Surrogate-model predictions

{"formula": "monoclinic HfO₂", "case": "interstitial vanadium diffusion, +2 charge state", "xc": "ML-estimated HSE", "migration barrier [eV]": 3.03}
{"formula": "alpha-Al₂O₃", "sg": "No. 167", "case": "Si–Cu complex (Si_Al–Cuᵢ)", "xc": "estimated HSE", "binding energy (positive if they attract) (Si_Al(+1) + Cu_i(+2) → Si_Al–Cu_i(+3)) [eV]": -0.68}
{"formula": "bcc Ta", "case": "diffusion of Ta-site Sr via Ta vacancies", "xc": "estimated r²SCAN", "migration barrier [eV]": 1.34}
{"formula": "4H-SiC", "case": "Cl–H complex (Clᵢ–Hᵢ)", "xc": "estimated HSE", "remark": "shallow levels aren't counted", "transition level above valence band (0/-2) [eV]": 3.09}